Estimates for ideal, clean interfaces

Crystal; Theory; Remark; Work of separation per unit area [J/m2]
orthorhombic GeSe(001) covered by hexagonal MnAs(10-10); ML-r²SCAN+rVV10; this method failed a lab check: work of separation; 0.93